Estimates from a network trained on simulations for known or invented materials.

When GaCuBa$_4$ in No. 2 is calculated with ML-r²SCAN+rVV10, the plasma frequency ω$_p$ is 1.50 eV. When Mo$_4$Cu$_2$Co$_2$Al$_{14}$O$_{37}$ in No. 160 is calculated with ML-r²SCANh (remark: without LO-TO splitting), the ω$_{max}$(Γ) is 949 cm⁻¹. When RhNi$_4$Y in No. 8 is calculated with ML-DFT (r2SCAN), the plasma frequency ω$_p$ is 3.34 eV. When a dilute Ga dopant in V in No. 194 is calculated with ML-DFT (r2SCAN), the solution energy relative to the elemental solute is -0.98 eV. When Ag2Ga2SeO3 in C2 is calculated with ML-DFT (r2SCAN), the isotopically pure average lattice thermal conductivity at 300 K (r2SCAN, BTE) is 0.70 W/mK. We ran ML-DFT (r2SCAN) on Sc$_2$RaO$_4$ in No. 15 and found that its r2SCAN electronic dielectric constant is 4.10. We ran ML-r²SCAN+rVV10 on (C8H14N2)Br2 in P-1 and found that its electron band mass is 3.6 m_e. When fluorite CaF$_2$(110)/cubic Li$_3$Sb(110) is calculated with ML-r²SCAN+rVV10 (remark: this method failed a lab check), the work of interfacial separation is 0.87 J/m2. When C$_2$H$_4$LiNaO$_5$ in No. 2 is calculated with ML-r²SCAN+rVV10, the shear modulus μ is 12.3 GPa. We ran ML-r²SCAN+rVV10 on a dilute Ti dopant in Sb in No. 166 and found that its solution energy relative to the elemental solute is 0.70 eV. When Pb$_3$Ca$_6$Ba$_2$O$_{15}$ in No. 148 is calculated with ML-DFT (r2SCAN), the static ε$_r$ is 17.2. We ran ML-DFT (r2SCAN) on Lu3Si on amorphous Al2O3 (remark: a learned potential made the glass) and found that its unrelaxed W$_{ad}$ is 3.76 J/m2.